Machine-learning estimates, not calculations

Ca(001)/Ti-ended Ti2AlN(0001) stack; ML-estimated r²SCAN+rVV10 (remark: this method has passed no lab check, and failed one on pairs that react); reversible work per unit area to separate the interface into two free surfaces: 2.25 J/m2
Pm-3m TiRe(111) on Cmce CoGe2(201); ML-estimated r²SCAN+rVV10; work per unit area to separate the interface into two free surfaces: 3.97 J/m2
ZrSi(010)/AlP(110); ML-estimated r²SCAN+rVV10 (remark: this method failed a lab check: work of separation); work per unit area to separate the interface into two free surfaces: 1.34 J/m2
A15 W(110)/NaBr(110); ML-estimated r²SCAN+rVV10 (remark: this method failed a lab check: work of separation); work per unit area to separate the interface into two free surfaces: 0.72 J/m2
Pb(001)/YF3(111) stack; ML-estimated r²SCAN+rVV10 (remark: this method failed a lab check: a work of adhesion's change between two substrates); reversible work per unit area to separate the interface into two free surfaces: 0.31 J/m2
W5Si3(100)/YSb(100); ML-estimated r²SCAN+rVV10; work per unit area to separate the interface into two free surfaces: 1.69 J/m2
hexagonal CdSe(10-10)/BaMg2As2(10-11); ML-estimated r²SCAN+rVV10; work per unit area to separate the interface into two free surfaces: 0.61 J/m2
Ba2Nb5O9(001)/SrS2(001); ML-estimated r²SCAN+rVV10 (remark: this method failed a lab check: work of separation); work per unit area to separate the interface into two free surfaces: 2.01 J/m2
YCo5(10-10)/Ho2O2Se(01-11); ML-estimated r²SCAN+rVV10 (remark: this method failed a lab check: work of separation); work per unit area to separate the interface into two free surfaces: 2 J/m2
TaSi2(10-11)/body-centered cubic W(110); ML-estimated r²SCAN+rVV10; work per unit area to separate the interface into two free surfaces: 4.51 J/m2
TbZn(110)/cubic C(110); ML-estimated r²SCAN+rVV10 (remark: this method failed a lab check: work of separation); work per unit area to separate the interface into two free surfaces: 3.95 J/m2
cubic TaN(100)/HgI2(001); ML-estimated r²SCAN+rVV10 (remark: this method failed a lab check: work of separation); work per unit area to separate the interface into two free surfaces: 0.81 J/m2
P63/mmc Ti2AlN(0001) on Fm-3m LaSb(100); ML-estimated r²SCAN+rVV10; work per unit area to separate the interface into two free surfaces: 2.38 J/m2
Cu(110)/HfRu(100); ML-estimated r²SCAN+rVV10; work per unit area to separate the interface into two free surfaces: 3.87 J/m2
Cu3Sn(021)/ZrNi3(10-10); ML-estimated r²SCAN+rVV10; work per unit area to separate the interface into two free surfaces: 3.53 J/m2
AlP(100)/BaO(100); ML-estimated r²SCAN+rVV10; work per unit area to separate the interface into two free surfaces: 1.66 J/m2
Os(0001) on LaGaO3(120) (orthorhombic perovskite structure); ML-estimated r²SCAN+rVV10 (remark: this method failed a lab check: a work of adhesion's change between two substrates); reversible work per unit area to separate the interface into two free surfaces: 1.46 J/m2
P6422 TaSi2(10-10) on P42/mnm CoF2(100); ML-estimated r²SCAN+rVV10 (remark: this method failed a lab check: work of separation); work per unit area to separate the interface into two free surfaces: 1.95 J/m2
Na(110)/HfN(001) stack; ML-estimated r²SCAN+rVV10 (remark: this method has passed no lab check, and failed one on pairs that react); reversible work per unit area to separate the interface into two free surfaces: 0.81 J/m2
Immm Ti3B4(001) on P21/c Co2Al9(001); ML-estimated r²SCAN+rVV10; work per unit area to separate the interface into two free surfaces: 3.74 J/m2
P63/mmc AuSn(0001) on I41/a CaMoO4(001); ML-estimated r²SCAN+rVV10 (remark: this method failed a lab check: work of separation); work per unit area to separate the interface into two free surfaces: 0.43 J/m2
VIr3(111)/Ta2GaC(0001); ML-estimated r²SCAN+rVV10; work per unit area to separate the interface into two free surfaces: 6.07 J/m2
Ti2GaC(0001)/Mo3Ge(100); ML-estimated r²SCAN+rVV10; work per unit area to separate the interface into two free surfaces: 4.3 J/m2
Ta2C(01-11)/Cu2GeTe3(010); ML-estimated r²SCAN+rVV10; work per unit area to separate the interface into two free surfaces: 1.88 J/m2